Surrogate-model predictions

crystal  functional  remark  work of separation [J/m²]
cubic MgAg(100)/hexagonal LaZn₅(11-21)  ML-r2SCAN+rVV10  -  2
bcc Li(110)/orthorhombic CaBr₂(110)  ML-r2SCAN+rVV10  this method failed a lab check: work of separation  0.4
cubic ThN(100)/orthorhombic antiperovskite Sr₃SiO(010)  ML-r2SCAN+rVV10  this method failed a lab check: work of separation  1.2
cubic PdCu₃(100)/monoclinic Ba₂Bi₂O₅(100)  ML-r2SCAN+rVV10  this method failed a lab check: work of separation  1.1
tetragonal Ba₂SnO₄(001)/cubic Ge(110)  ML-r2SCAN+rVV10  -  0.6
cubic Co₂MnSi(110)/hexagonal CuScO₂(11-20)  ML-r2SCAN+rVV10  this method failed a lab check: work of separation  1.5
Fm-3m Au(110) on Pm-3m Sr3BiN(110)  ML-r2SCAN+rVV10  this method failed a lab check: work of separation  1.8
P6/mmm YSi2(11-20) on Fm-3m Cu(110)  ML-r2SCAN+rVV10  -  2.5